{"formula": "In0.125Al0.5625Ga0.3125As/In0.25Al0.75As on GaAs(001)", "xc": "ML-HSE06 + spin-orbit coupling", "remark": "this method failed a lab check", "valence-band edge of In0.125Al0.5625Ga0.3125As above that of In0.25Al0.75As [eV]": 0.06}
{"formula": "BaAgCuF6", "sg": "P312, trigonal", "xc": "ML-HSE06 hybrid DFT", "estimated band-gap energy [eV]": 1.59}
{"formula": "Cs2TlScF6", "sg": "Fm-3m, cubic", "case": "Sc on the Tl site", "xc": "ML-r²SCAN with HSE06 band edges", "remark": "further charges may be stable", "transition level ε(0/-) measured from the VBM [eV]": 5.41}
{"formula": "K3Ca10Cr3Ag2Pt12", "sg": "Fm-3m, cubic", "case": "(210) facet", "xc": "ML-r2SCAN meta-GGA", "workfunction [eV]": 2.82}
{"formula": "Ba3Mo/amorphous HfSiO4 interface", "xc": "ML-r2SCAN meta-GGA", "remark": "a learned potential made the glass; this method failed a lab check", "eWF [eV]": 3.61}
{"formula": "a-Te0.66Sb0.12Si0.09Se0.07Ga0.06", "xc": "ML-r²SCAN+D3", "remark": "a learned potential made the glass", "energy of formation per atom [eV per atom]": -0.04}
{"formula": "amorphous Zr40Si37Y23 oxide", "xc": "ML-r²SCAN+rVV10", "remark": "a learned potential made the glass", "Young's modulus of elasticity [GPa]": 104}
{"formula": "Gd2InO4I", "sg": "C2/m", "case": "(10-1) surface", "xc": "ML-r²SCAN+rVV10", "ionization energy [eV]": 5.74}
{"formula": "CoSi2(111)/monolayer SnSe junction", "xc": "ML-r²SCAN+rVV10 with HSE06 band edges", "remark": "this method failed a lab check", "Schottky barrier Φn [eV]": 1.02}
{"formula": "Cs3Fe6CuAu2Se12", "sg": "P2, monoclinic", "xc": "ML-r²SCAN and r²SCAN+rVV10", "high-frequency dielectric constant": 7.55}
{"formula": "orthorhombic Nb2B3(010) deposited on monoclinic TaON(11-1)", "xc": "ML-r²SCAN+rVV10", "remark": "this method failed a lab check", "work of separation [J/m^2]": 3.02}
{"formula": "LaMg9Pd2", "sg": "I4_1/amd, tetragonal", "xc": "ML-r2SCAN meta-GGA", "formation energy per atom [eV per atom]": -0.31}